Values estimated by a neural network (not calculations)

ML-DFT-r2SCAN predicts that triclinic Lu4NiO13Si3 in P1 has an incompressibility of 136 GPa. ML-DFT-r2SCAN gives orthorhombic B6LaNb2 in Cmmm a formation energy of -0.65 eV atom⁻¹. ML-DFT-HSE06 predicts that amorphous Si48Al30Ta22 oxide (remark: a learned potential made the glass) has a predicted E_g including tail states of 4.97 eV. ML-DFT-r2SCAN predicts that a neutral oxygen vacancy in tetragonal MoO3 in P-42_1m (O-rich) has an E_f of 2.22 eV. ML-r2SCAN+rVV10 predicts that the (001) triclinic AsKLaSe8Sr5Ta surface in P-1 has an ionization potential (IP) of 3.63 eV. ML-r2SCAN with HSE06's shift predicts that glassy P0.94Al0.06O1.22N0.81 (remark: a learned potential made the glass; this method failed a lab check) has a predicted Tauc gap of 5.59 eV. ML-r2SCAN with HSE06 band edges gives a film of MoAl5 on N-terminated diamond(110) (remark: this method failed a lab check) an electron barrier height of 2.49 eV. ML-r2SCAN+rVV10 gives amorphous Si24Sb23Te21S32 (remark: a learned potential made the glass) a formation energy per atom (E_form) of -0.29 eV atom⁻¹. ML-DFT-r2SCAN gives monoclinic Ga3Mg3Pd in C2/m a predicted band gap of 0.00 eV. ML-DFT-r2SCAN predicts that a film of PtSn on β-Ga2O3(100) has an interfacial energy σ of 1.48 J/m^2. ML-HSE06 + spin-orbit coupling predicts that an InP/Al0.6875Ga0.3125As0.5625P0.4375 heterostructure, pseudomorphic on In0.3125Ga0.6875As(110) (remark: this method failed a lab check) has a valence band offset (InP relative to Al0.6875Ga0.3125As0.5625P0.4375) of 0.05 eV. ML-DFT-r2SCAN gives Ca5Pd2As in P1 a G of 16.9 GPa.